Values estimated by a neural network for known or invented materials.

Task: estimate the ML-DFT-r2SCAN result for tetragonal Cs3Mg3Fe6P3Pd14 in I4/mmm.
Answer: absorption of a small sphere in water (400 to 700 nm) 18.8 μm²/μm³

Q: What does ML-DFT-r2SCAN give for RhGdPd5Si2 in P4/mmm?
A: The absorption of a small sphere in water (400 to 700 nm) is 16.6 μm²/μm³.

Q: What does ML-r²SCAN+rVV10 give for orthorhombic CaAuBi in Cmcm?
A: The absorption of a small sphere in water (400 to 700 nm) is 14.6 μm²/μm³.

Q: What does ML-DFT-r2SCAN give for orthorhombic Sr4CaMg3Ti16C8 in Imm2?
A: The absorption of a small sphere in water (400 to 700 nm) is 20.0 μm²/μm³.

Task: estimate the ML-DFT-r2SCAN result for tetragonal Sr2PdRh4Si3 in P-4m2.
Answer: absorption of a small sphere in water (400 to 700 nm) 19.6 μm²/μm³

Q: What does ML-DFT-r2SCAN give for monoclinic Sc6AsTe3S2 in C2/m?
A: The absorption of a small sphere in water (400 to 700 nm) is 18.5 μm²/μm³.

Task: estimate the ML-DFT-r2SCAN result for tetragonal Hf8Ni2Ag3As3 in P4/mcc.
Answer: absorption of a small sphere in water (400 to 700 nm) 16.2 μm²/μm³

Task: estimate the ML-DFT-r2SCAN result for tetragonal MoZnIn2 in I4/mmm.
Answer: absorption of a small sphere in water (400 to 700 nm) 6.01 μm²/μm³

Q: What does ML-DFT-r2SCAN give for rhombohedral CaPtSn2 in R-3m?
A: The absorption of a small sphere in water (400 to 700 nm) is 16.0 μm²/μm³.

Task: estimate the ML-DFT-r2SCAN result for tetragonal MgUZn6 in P4/mmm.
Answer: absorption of a small sphere in water (400 to 700 nm) 12.7 μm²/μm³

Task: estimate the ML-DFT-r2SCAN result for orthorhombic RhFe3O4 in Pmm2.
Answer: absorption of a small sphere in water (400 to 700 nm) 15.3 μm²/μm³

Task: estimate the ML-DFT-r2SCAN result for orthorhombic Ho3Cu4Ge4 in Immm.
Answer: absorption of a small sphere in water (400 to 700 nm) 11.5 μm²/μm³

Q: What does ML-DFT-r2SCAN give for trigonal Ca16Cu8IrPd7 in P31m?
A: The absorption of a small sphere in water (400 to 700 nm) is 32.8 μm²/μm³.

Task: estimate the ML-DFT-r2SCAN result for tetragonal La5Mg in P4/mmm.
Answer: absorption of a small sphere in water (400 to 700 nm) 15.9 μm²/μm³

Task: estimate the ML-DFT-r2SCAN result for cubic ScHfRhCu in F-43m.
Answer: absorption of a small sphere in water (400 to 700 nm) 22.1 μm²/μm³

Task: estimate the ML-DFT-r2SCAN result for tetragonal La2MgZrO in I4mm.
Answer: absorption of a small sphere in water (400 to 700 nm) 21.4 μm²/μm³